Neither calculated nor measured, every value below is a machine-learned model's estimate of what the named method would find. Some random noise has been added.

At the ML-predicted r2SCAN level, the dopant segregation energy for one N atom in an interstitial position sitting between the Ta film and the Ge(111) surface (remark: an idealized interface) is -5.4 eV.
Here the interface segregation energy (referenced to the dopant inside the semiconductor, negative if the best interface site attracts it) for an interface between Ni2Si and Ge(111) containing the W interstitial (remark: an idealized interface) is given by ML-predicted r2SCAN as -3.8 eV.
The interfacial segregation energy that ML-predicted r2SCAN assigns to a single Li interstitial at the Si(001) face beneath a layer of RhIn (relaxed from COD 1539275) (remark: an idealized interface) is about -0.9 eV.
Modelling the TaSi2/Ge(111) interface with Fe at an interstitial site (remark: an idealized interface) with ML-predicted r2SCAN, one finds that the solute segregation energy (energy with the dopant at its preferred interface site less that with it in the semiconductor) is about -3.2 eV.
When one Zr atom in an interstitial position located at the Si(110)/Hf5Ge3 boundary (remark: an idealized interface) is treated with ML-predicted r2SCAN, the best-site segregation energy (interface minus semiconductor interior) is -3.09 eV.
The ML-predicted r2SCAN data give the interfacial dopant segregation energy for the TaN (rock salt)/Si(111) heterointerface hosting interstitial Mo (remark: an idealized interface) as about -0.85 eV.
The segregation energy (dopant energy at the best interface site minus that inside the semiconductor) obtained with ML-predicted r2SCAN for an interstitial Ta atom at the plane of contact between TiAl and SiGe(110) (remark: an idealized interface) is -2.14 eV.
Note that the ML-predicted r2SCAN best-site segregation energy (interface minus semiconductor interior) for a substitutional In atom at the plane of contact between ScGe (CrB type) and Ge(111) (remark: an idealized interface) is -0.90 eV.
Our ML-predicted r2SCAN estimate of the interface segregation energy (referenced to the dopant inside the semiconductor, negative if the best interface site attracts it) for one Sb atom in place of a host Si atom at the interface that Si(110) forms with Ni3B (relaxed from COD 8102955) (remark: an idealized interface) is -0.43 eV.
Based on ML-predicted r2SCAN, the solute segregation energy (energy with the dopant at its preferred interface site less that with it in the semiconductor) for a single B interstitial at the interface of Si(111) with an overlayer of Au (remark: an idealized interface) is estimated at about -2.3 eV.
According to ML-predicted r2SCAN, the bulk-to-interface transfer energy (dopant energy at the best interface site minus that in the semiconductor) for the Al interstitial at the buried interface of amorphous HfO2-covered Si(001) (remark: an idealized interface; a learned potential made the glass) equals -5.1 eV.
Entry for MoNi3 on Si(110) with interstitial Ru at the interface (remark: an idealized interface): ML-predicted r2SCAN best-site segregation energy = about -2.61 eV.
The ML-predicted r2SCAN data give the minimum segregation energy (interface minus semiconductor interior, at the most favourable site) for the WGe2/Si(110) heterointerface hosting an extra H atom between lattice sites (remark: an idealized interface) as about -1.5 eV.
For N occupying one Si site at an interface site in the NiGe/Si(110) stack (remark: an idealized interface), the interfacial dopant segregation energy expected from ML-predicted r2SCAN is about -2.1 eV.
At the ML-predicted r2SCAN level, the dopant segregation energy (best interface site relative to the semiconductor interior, negative if the interface is preferred) for a single Ti interstitial at the interface of amorphous Ga2O3 on Si(001) (remark: an idealized interface; a learned potential made the glass) is -1.6 eV.
Using ML-predicted r2SCAN, we find that the segregation energy (energy change on moving the dopant from inside the semiconductor to its most stable interface site) for substitutional As on the Si site placed at the NbGe2 (CrSi2 type)-on-Si(001) interface (remark: an idealized interface) is about -0.4 eV.
Our ML-predicted r2SCAN estimate of the bulk-to-interface segregation energy for a single Sb atom replacing Ge at the boundary between Ge(001) and a film of Ru (remark: an idealized interface) is about -1.39 eV.
We consider P occupying one Si site at the interface that SiGe(110) forms with Hf5Si3 (remark: an idealized interface), for which the ML-predicted r2SCAN segregation energy (energy change on moving the dopant from inside the semiconductor to its most stable interface site) is -1.7 eV.
